Rough figures, taken from calculations and perturbed at random

Formula & Space group & Case & Method & Remark & Result \\
\hline
alpha-GaN & - & fluorine-manganese pair (FN–MnGa) & approximate DFT-HSE06 & - & binding energy Eb (positive if bound) for neutral defects 1.65 eV \\
bixbyite Sc2O3 & - & magnesium-silicon pair (MgSc–SiSc) & approximate DFT-HSE06 & - & charge-state transition level (+1/0) referenced to the VBM 0.67 eV \\
β-Si3N4 & P63/m & P on Si's site next to interstitial O & approximate DFT-HSE06 & - & charge-state transition level (+1/0) referenced to the VBM 1.42 eV \\
4H-SiC & P63mc & Al on Si's site next to vanadium (V, which isn't a vacancy) on Si's site & approximate DFT-HSE06 & - & binding energy Eb (positive if bound) for EF = Ev + Eg/2 0.32 eV \\
monoclinic HfO2 & P2_1/c & carbon-tantalum pair (CO–TaHf) & approximate DFT-HSE06 & - & binding energy Eb (positive if bound) for neutral defects 2.69 eV \\
zinc-blende InP & - & molybdenum hopping between interstitial positions, singly positive, unpaired electrons: 5 & approximate DFT-r2SCAN & The test that the top is a first-order saddle didn't settle & migration energy (Em) for three-dimensional transport 1.4 eV \\
HfSiO4 & I41/amd & F on O's site next to Si on Hf's site & approximate DFT-HSE06 & - & binding energy Eb (positive if bound) for F_O^{+1} + Si_Hf^{-2} -> (F_O–Si_Hf)^{-1} 1.76 eV \\
diamond cubic Si & Fd-3m & boron-boron pair (BSi–BSi) & approximate DFT-HSE06 & - & binding energy Eb (positive if bound) for B_Si^{-1} + B_Si^{-1} -> (B_Si–B_Si)^{-2} -1.16 eV \\